WTiN$_3$(201) surface [Pnma, orthorhombic] by ML-RPBE -> ΔE_N (RPBE) 0.86 eV